{"compound": "Sr6HfIn3O10", "space_group": "R-3, no. 148", "system": "T = 300 K", "method": "ML-DFT (r2SCAN)", "κ_lat (grain size 100 nm) [W m⁻¹ K⁻¹]": 1.9}
{"compound": "HfSc15Si11N31", "space_group": "P-1, no. 2", "method": "ML-DFT (r2SCAN)", "density of states effective mass for electrons [mₑ]": 2.5}
{"compound": "Fe2NiIr9", "space_group": "P4/mmm, no. 123", "method": "ML-DFT (r2SCAN)", "DOS at EF [per eV per atom]": 0.9}
{"compound": "Ca3Hf4Mg4Sn", "space_group": "Pmmm, no. 47", "method": "ML-DFT (r2SCAN)", "reflectance at 650 nm [%]": 61}
{"compound": "MgGe3BPdCl6F9(11-1) slab", "space_group": "P1, no. 1", "method": "ML-DFT (r2SCAN)", "occupied surface-state energy referenced to the valence band top [eV]": 0.22}
{"compound": "CaNbVIr2", "space_group": "I-4m2", "method": "ML-DFT (r2SCAN)", "E-modulus [GPa]": 145}
{"compound": "LaRh6P4", "space_group": "P-6m2", "method": "ML-DFT (r2SCAN)", "universal anisotropy index A^U": 0.15}
{"compound": "Zr2AlSi2", "space_group": "C2/c, no. 15", "method": "ML-DFT (r2SCAN)", "E-modulus [GPa]": 211}
{"compound": "RbUF6", "space_group": "R-3m, no. 166", "method": "ML-DFT (r2SCAN)", "effective mass of electrons along the crystallographic c axis [mₑ]": 18}
{"compound": "Li4Ni3Ti3Nb2O16", "space_group": "P1, no. 1", "method": "ML-r²SCAN+U", "vib. free energy (200 K) [meV/atom]": 62}
{"compound": "Rh2Cu3RuSb4", "space_group": "P-4m2, no. 115", "method": "ML-DFT (r2SCAN)", "volume dependence of the magnetic moment, ∂ln m/∂ln V": 5.0}
{"compound": "Y4As2O4S5", "space_group": "P1, no. 1", "method": "ML-r²SCAN with spin–orbit coupling", "spin-splitting parameter α of the conduction band [eV Å]": 0.099}